Surrogate-model predictions

surrogate r2SCAN+rVV10 run on lanthanum copper oxyselenide (100) with a BaAg5(10-10) overlayer (remark: this method failed a lab check: work of separation) finished: work of separation = 1.04 J/m^2
surrogate r2SCAN+rVV10 run on strontium(001) on a wurtzite-structured gallium nitride (11−20) substrate (remark: this method failed its lab check) finished: work of separation = 1.58 J/m^2
surrogate r2SCAN+rVV10 run on SrTl(110) with a PtCoO2(01-12) overlayer finished: work of separation = 2.11 J/m^2
surrogate r2SCAN+rVV10 run on I4/mmm Sr4P2O(110) on R-3m RbHoS2(0001) finished: work of separation = 0.81 J/m^2
surrogate r2SCAN+rVV10 run on TmAu(110) with a ScPt3(111) overlayer finished: work of separation = 3.54 J/m^2
surrogate r2SCAN+rVV10 run on RbSmSe2(0001) with a SrSn(010) overlayer (remark: this method failed a lab check: work of separation) finished: work of separation = 0.27 J/m^2
surrogate r2SCAN+rVV10 run on Fm-3m Au(110) on Pnma Co2Si(101) finished: work of separation = 3.06 J/m^2
surrogate r2SCAN+rVV10 run on Fd-3m LaMg2(110) on Fd-3m C(110) (remark: this method failed a lab check: work of separation) finished: work of separation = 3.55 J/m^2
surrogate r2SCAN+rVV10 run on titanium digermanide (111) with a TiRe(111) overlayer finished: work of separation = 4.52 J/m^2
surrogate r2SCAN+rVV10 run on P63mc MoN(10-10) on Pm-3m PdCu3(100) finished: work of separation = 3.06 J/m^2
surrogate r2SCAN+rVV10 run on yttrium sulfide (10-1) with a sodium chloride (100) overlayer finished: work of separation = 0.4 J/m^2
surrogate r2SCAN+rVV10 run on sodium bromide (100) with a Hf3Te2(001) overlayer (remark: this method failed a lab check: work of separation) finished: work of separation = 0.22 J/m^2
surrogate r2SCAN+rVV10 run on copper indium telluride (103) with a MgPd(110) overlayer (remark: this method failed a lab check: work of separation) finished: work of separation = 1.38 J/m^2
surrogate r2SCAN+rVV10 run on yttrium dihydride (111) with a TiGa3(112) overlayer finished: work of separation = 1.84 J/m^2
surrogate r2SCAN+rVV10 run on YPd3(111) with a ruthenium(0001) overlayer finished: work of separation = 3.71 J/m^2
surrogate r2SCAN+rVV10 run on CuZn(110) on a Co2Si-structured dinickel silicide (101) substrate (remark: this method has passed no lab check, and failed one on pairs that react) finished: work of separation = 3.1 J/m^2
surrogate r2SCAN+rVV10 run on Hf3AlN(001) with an Ag3Sn(001) overlayer finished: work of separation = 2.32 J/m^2
surrogate r2SCAN+rVV10 run on RbTbS2(10-14) with a CaIn2P2(10-10) overlayer finished: work of separation = 0.63 J/m^2
surrogate r2SCAN+rVV10 run on gold(100) with a lanthanum tristannide (100) overlayer finished: work of separation = 2.25 J/m^2
surrogate r2SCAN+rVV10 run on Cu2SnTe3(010) with a LiTl(110) overlayer finished: work of separation = 0.87 J/m^2
surrogate r2SCAN+rVV10 run on HfRu(110) with a BaPd(010) overlayer finished: work of separation = 1.94 J/m^2
surrogate r2SCAN+rVV10 run on SrGeTeO6(11-20) with a potassium cuprate(III) (010) overlayer finished: work of separation = 0.4 J/m^2
surrogate r2SCAN+rVV10 run on barium magnesium niobate (11-20) with a zinc selenide (110) overlayer finished: work of separation = 0.91 J/m^2
surrogate r2SCAN+rVV10 run on YPt2(110) with a calcium(100) overlayer finished: work of separation = 2.84 J/m^2